Surrogate-model predictions

With estimated HSE06, we obtain for a N_i interstitial next to a nickel atom at an interstitial site in rock-salt MgO an energy lowering upon pairing, N_i(+2) + Ni_i(+2) → N_i–Ni_i(+4) of -1.26 eV. With surrogate HSE06, we obtain for zinc substituting for calcium next to an extra, interstitial oxygen atom in fluorite CaF2 a complex binding energy, Zn_Ca(0) + O_i(-1) → Zn_Ca–O_i(-1) of 0.48 eV. Calculations on a nearest-neighbor pair of P on the As site and a Mo atom occupying an Al site in zinc-blende AlAs [F-43m] with surrogate HSE06 yield an energy lowering upon pairing, Mo_Al(+1) + P_As(0) → Mo_Al–P_As(+1) of 0.25 eV. With estimated HSE06, we obtain for a N_O substitution next to Se at an O site in InGaZnO4 [P2/m] (an ordered alloy) (remark: shallow levels aren't counted) a transition level below conduction band (0/-1) of 0.86 eV. Calculations on one Br atom in place of a host O atom in the first coordination shell of Be occupying one Hf site in Hf0.5Zr0.5O2 in hafnia's polar orthorhombic form, with Hf and Zr in alternate (001) planes with surrogate HSE06 yield an association energy for Be_Hf(+1) + Br_O(+1) → Be_Hf–Br_O(+2) of 2.32 eV. With ML-estimated r2SCAN, we obtain for migration of interstitial phosphorus in GaAs [F-43m] (zinc-blende, charge +3) a long-range migration barrier of 1.34 eV. With estimated r2SCAN, we obtain for the +2 state of Pt interstitial in InP (zinc-blende) a kinetic barrier to long-range diffusion of 1.08 eV. With surrogate HSE06, we obtain for a complex of H at an interstitial site and Sn occupying one Al site at nearest-neighbour separation in sapphire (Al2O3) a neutral-state association energy of 2.77 eV. Calculations on Ge at a site normally held by Y as a nearest neighbour of the S-on-O substitution in bixbyite Y2O3 with ML-HSE06 yield a binding energy at E_F = mid-gap of 1.42 eV. Calculations on the K_B-Mn_i pair in bulk hexagonal BN with ML-estimated HSE06 yield a stabilization energy of the pair in K_B(-1) + Mn_i(+1) → K_B–Mn_i(0) of 3.81 eV. Calculations on a complex of strontium at a zirconium site and tantalum on the zirconium site in monoclinic ZrO2 with estimated HSE06 (remark: shallow levels aren't counted) yield a transition level below conduction band (-1/-2) of 0.26 eV. Calculations on mobile interstitial Mo, q = +1 in diamond with surrogate r2SCAN yield a migration energy of 2.8 eV. Calculations on a complex of a Ba atom occupying a Zn site and a Zn vacancy in wurtzite ZnO with ML-HSE06 (remark: shallow levels aren't counted) yield a transition level above valence band (-1/-2) of 1.31 eV. With ML-estimated HSE06, we obtain for the Ga_Si-Fe_i pair in 3C-SiC [F-43m] an association energy for Ga_Si(-1) + Fe_i(+2) → Ga_Si–Fe_i(+1) of 1.37 eV. With ML-HSE06, we obtain for Si(O) diffusing via V(O) carrying total charge 0 in HfO2 [P21/c] (monoclinic) an activation energy for migration of 2.94 eV. Calculations on the Ba interstitial, q = +2 in hexagonal La2O3 with estimated r2SCAN yield a long-range migration barrier of 1.31 eV. With surrogate HSE06, we obtain for Mn on Hf's site next to Na on Hf's site in HfSiO4 [I41/amd] a binding energy for all-neutral constituents of 1.23 eV. Calculations on interstitial lithium next to an oxygen interstitial in wurtzite GaN with surrogate HSE06 yield a neutral binding energy of 1.1 eV. With ML-HSE06, we obtain for an interstitial H atom directly beside the C interstitial in cuprite Cu2O (remark: shallow levels aren't counted) a 0/-1 level relative to the VBM of 1.18 eV. Calculations on a nearest-neighbor pair of an extra, interstitial Cl atom and substitutional Nb on the Ti sublattice in rutile TiO2 with estimated HSE06 yield a charge-conserving binding energy for Nb_Ti(+1) + Cl_i(-1) → Nb_Ti–Cl_i(0) of 0.14 eV. Calculations on substitutional Sn on the Si site adjacent to a single Ga atom replacing Si in alpha-quartz SiO2 [P3221] with estimated HSE06 yield a binding energy (positive if they attract) (Ga_Si(-1) + Sn_Si(-1) → Ga_Si–Sn_Si(-2)) of -1.11 eV. With ML-predicted HSE06, we obtain for Sn on Si's site next to interstitial Mn in diamond cubic Si a fixed-charge binding energy for Sn_Si(0) + Mn_i(+2) → Sn_Si–Mn_i(+2) of 0.1 eV. With estimated r2SCAN, we obtain for Br(i) in charge state -1 in YF3 [Pnma] (orthorhombic) a migration enthalpy of 0.88 eV. Calculations on one As atom in place of a host O atom immediately neighbouring Li on the Ga sublattice in monoclinic Ga2O3 with ML-predicted HSE06 yield a fixed-charge binding energy (q = +5) of 6.2 eV. Calculations on the -4 state of vacancy-assisted Be on Y sites (with V_Y) in YOF (rhombohedral) with estimated HSE06 yield a kinetic barrier to long-range diffusion of 2.41 eV. With ML-r2SCAN, we obtain for Ag hopping via vacancies in NiSi [Pnma] (orthorhombic, on Si's site, paired with a vacancy of Si) a migration barrier of 1.94 eV. Calculations on one P atom in place of a host N atom paired with a single H interstitial at nearest-neighbour distance in wurtzite AlN with ML-predicted HSE06 (remark: shallow levels aren't counted) yield a transition level below conduction band (+3/+1) of 5.5 eV. With ML-estimated HSE06, we obtain for the N_Se-F_i complex in 2H-WSe2 a E_B (neutral) of 0.3 eV. Calculations on the nearest-neighbour configuration of one B atom in place of a host Si atom and the W-on-Si substitution in Si2N2O [Cmc21] with surrogate HSE06 yield an energy gain upon B_Si(-1) + W_Si(-2) → B_Si–W_Si(-3) of -0.85 eV. With ML-r2SCAN, we obtain for vacancy-mediated Se_Ti (V_Ti partner) in TiSi2 (C54) a migration barrier of 4.14 eV. With estimated HSE06, we obtain for the Ca_In-F_i pair in bixbyite In2O3 [Ia-3] a binding energy (Fermi level at the host's own trapped hole's level) of 0.47 eV. With estimated HSE06, we obtain for Mo on W's site next to Zn on W's site in bulk 2H-WS2 (remark: shallow levels aren't counted) a thermodynamic 0/-1 level above the valence band of 0.3 eV.